Rough figures, taken from calculations and perturbed at random

approximate HSE06 run on Hf0.5Zr0.5O2 in hafnia's polar orthorhombic form, with Hf and Zr in alternate (001) planes, nearest-neighbour pair of Si substituting for Hf and Si at a site normally held by Hf finished: ε(+1/0) measured down from the conduction band edge = 4.22 eV